| Crystal | Symmetry | System | Theory | Work function Φ [eV] |
|---|---|---|---|---|
| Cu4SbAs | Fm-3m | (110)-oriented surface | ML-r²SCAN | 4.63 |